README: all listed values are machine-learned estimates of what the stated method would give and should not be cited as calculations or measurements. Some random noise has been added.

Applied to a pair of adjacent defects in monolayer MoSe2 comprising one H atom adsorbed on the sheet and an adsorbed Cr atom (remark: all defects neutral), ML-estimated HSE06 gives the defect-pair binding energy as 1.2 eV.
ML-estimated HSE06 pair binding energy (energy of the isolated neutral defects minus that of the neutral pair) for the first-neighbour pair formed by interstitial Cl and one H atom in place of a host S atom in MoS2 (P63/mmc): about 2.9 eV.
Evaluating the defect binding energy (pair and separate parts all uncharged, positive means bound) for the O vacancy next to substitutional Ru on the La site in hexagonal La2O3 with ML-estimated HSE06 gives 1.27 eV.
We consider the 1NN complex of substitutional Zr on the B site with one Zn atom in an interstitial position in zinc-blende BAs, for which the ML-estimated HSE06 neutral binding energy (referenced to the two isolated neutral defects, positive if pairing is favoured) is 2.49 eV.
For reference, the ML-estimated HSE06 neutral-state binding energy for the Ba_Si substitutional defect next to Pt at an interstitial site in α-quartz SiO2 is 7.6 eV.
As for a pair of adjacent defects in bulk 2H-WS2 comprising the Pd interstitial and an interstitial Mn atom, the binding energy (drop in energy from two distant neutral defects to one neutral pair) with ML-estimated HSE06 comes out at about 1.2 eV.
Density functional theory with ML-estimated HSE06 puts the pairing energy (isolated neutral defects minus neutral pair, positive if bound) for Cl at a site normally held by S in the first coordination shell of W occupying one Mo site in monolayer MoS2 at 1.5 eV.
The pairing energy (isolated neutral defects minus neutral pair, positive if bound) that ML-estimated HSE06 assigns to Ge occupying one W site paired with an extra W atom between lattice sites at nearest-neighbour distance in bulk 2H-WSe2 is 3.8 eV.
The short answer is that the ML-estimated HSE06 pair dissociation energy (energy needed to split the neutral pair into isolated neutral defects) for a single Sb atom replacing N paired with Sb occupying one N site at nearest-neighbour distance in bulk hexagonal BN is 1.11 eV.
With exchange and correlation described by ML-estimated HSE06, the pairing energy (isolated neutral defects minus neutral pair, positive if bound) for HfSiO4 (I41/amd) with N on the O sublattice sitting right next to F substituting for O is 5.0 eV.
For a pair of adjacent defects in monolayer MoSe2 comprising the Sb-on-Se substitution and one Y atom in place of a host Mo atom, we find the ML-estimated HSE06 binding energy (neutral pair relative to its separate neutral parts, positive if bound) to be 0.6 eV.
For a system consisting of SiC (F-43m) with La at a site normally held by Si sitting right next to the In_Si substitutional defect (remark: all defects neutral), the ML-estimated HSE06 binding energy is about 0.51 eV.
The pair binding energy (neutral charge states, negative if unbound) obtained with ML-estimated HSE06 for interstitial Nb in the first coordination shell of an extra Hf atom between lattice sites in SiC (F-43m) is 3.3 eV.
The binding energy obtained with ML-estimated HSE06 for a defect pair in ZnS (F-43m) with a single Zr interstitial next to one F atom in place of a host S atom (remark: all defects neutral) is 1.64 eV.
Evaluating the neutral-pair binding energy (positive when the pair is more stable than its separate neutral parts) for the 1NN complex of P at a site normally held by O with Hf on the Si sublattice in SiO2 (P3221) with ML-estimated HSE06 gives -0.55 eV.
The ML-estimated HSE06 pairwise binding energy for an added F atom on top of the layer and a single Pd atom replacing Mo in adjacent positions in the monolayer MoSe2 lattice (remark: all defects neutral) is about 1.8 eV.
With ML-estimated HSE06, the neutral-pair binding energy for vanadium substituting for In with Mo at an interstitial site as its nearest neighbour in InGaAs2 (P-4m2) is 2.0 eV.
